Machine-learning estimates for possibly hypothetical materials (not calculations).

Formula  Symmetry  Theory  Valence-band hole effective mass [mₑ]
NaSc3(H2AsO3)6(HAsO3)2  P-1  ML-r²SCAN  12.1
rhombohedral AlZn3PS3  R3m  ML-r²SCAN  0.73
triclinic Mo2ErRb3O8  P-1  ML-r²SCAN  7.6
orthorhombic PtBr2Cl2  Cmmm  ML-r2SCAN+rVV10  1.38